Machine-learning estimates, not calculations

| compound | method | remark | work of separation [J m⁻²] |
|---|---|---|---|
| Au (100) (Fm-3m)/SrSb$_{2}$O$_{6}$ (10-12) (P-31m) stack | ML-predicted r2SCAN+rVV10 | this method failed a lab check: work of separation | 0.9 |
| LaMg (100) (Pm-3m)/SrS (100) (Fm-3m) stack | ML-predicted r2SCAN+rVV10 | this method failed a lab check: work of separation | 0.7 |
| B$_{6}$As (01-12) (R-3m)/CaMg$_{2}$Bi$_{2}$ (0001) (P-3m1) stack | ML-predicted r2SCAN+rVV10 | - | 1.2 |
| ZrNi$_{3}$ (10-10) (P6$_{3}$/mmc)/PtO$_{2}$ (110) (Pnnm) stack | ML-predicted r2SCAN+rVV10 | this method failed a lab check: work of separation | 4 |
| Hf (0001) (P6$_{3}$/mmc)/PdCoO$_{2}$ (01-12) (R-3m) stack | ML-predicted r2SCAN+rVV10 | - | 4.5 |
| AlTi$_{4}$N$_{3}$ (0001) (P6$_{3}$/mmc)/BaCu$_{2}$O$_{2}$ (100) (I4$_{1}$/amd) stack | ML-predicted r2SCAN+rVV10 | this method failed a lab check: work of separation | 2.2 |
| Er (0001) (P6$_{3}$/mmc)/K$_{2}$O (110) (Fm-3m) stack | ML-predicted r2SCAN+rVV10 | this method failed a lab check: work of separation | 1.4 |
| MnPd (001) (P4/mmm)/MgO (100) (Fm-3m) stack | ML-predicted r2SCAN+rVV10 | this method failed a lab check: work of separation | 1.4 |
| Pnma IrSi(011) on Pmmn Cu3Ge(100) | ML-predicted r2SCAN+rVV10 | - | 2.5 |
| Al (111) (Fm-3m)/ThN (100) (Fm-3m) stack | ML-predicted r2SCAN+rVV10 | - | 1.8 |
| Ni$_{3}$Se$_{2}$ (10-11) (R32)/PdCu$_{3}$ (100) (Pm-3m) stack | ML-predicted r2SCAN+rVV10 | - | 2 |
| Pm-3m SrTiO3(110) on I4/m Ga2Te5(101) | ML-predicted r2SCAN+rVV10 | - | 0.8 |
| P63/mcm Hf5Al3N(10-10) on Pnma CaZrO3(001) | ML-predicted r2SCAN+rVV10 | this method failed a lab check: work of separation | 1.8 |
| VIr$_{3}$ (100) (Pm-3m)/ZrRu (111) (Pm-3m) stack | ML-predicted r2SCAN+rVV10 | - | 5.4 |
| MoO$_{2}$ (101) (P4$_{2}$/mnm)/Fe (110) (Im-3m) stack | ML-predicted r2SCAN+rVV10 | - | 2.8 |
| CaBr$_{2}$ (110) (Pnnm)/YNiBi (110) (F-43m) stack | ML-predicted r2SCAN+rVV10 | - | 0.7 |
| Pm-3m VTc(110) on Pm-3m Ba3SnO(100) | ML-predicted r2SCAN+rVV10 | - | 2.2 |
| V$_{3}$B$_{2}$ (100) (P4/mbm)/Pd$_{4}$Se (100) (P-42$_{1}$c) stack | ML-predicted r2SCAN+rVV10 | - | 5 |
| SrSn (010) (Cmcm)/TaO$_{2}$ (100) (P4$_{2}$/mnm) stack | ML-predicted r2SCAN+rVV10 | - | 1.2 |
| Pd$_{20}$Te$_{7}$ (11-20) (R-3)/TaAs (103) (I4$_{1}$md) stack | ML-predicted r2SCAN+rVV10 | - | 2 |
| XeF$_{2}$ (101) (I4/mmm)/BiOBr (001) (P4/nmm) stack | ML-predicted r2SCAN+rVV10 | - | 0.2 |
| Ti$_{5}$Si$_{3}$ (10-10) (P6$_{3}$/mcm)/TiAlN$_{2}$ (001) (P4/mmm) [rock salt (100)] stack | ML-predicted r2SCAN+rVV10 | - | 3.4 |
| NdMg$_{2}$ (111) (Fd-3m)/PtTe$_{2}$ (0001) (P-3m1) stack | ML-predicted r2SCAN+rVV10 | - | 1.8 |
| Fm-3m K2O(110) on C2/m BaBiO3(010) | ML-predicted r2SCAN+rVV10 | - | 0.7 |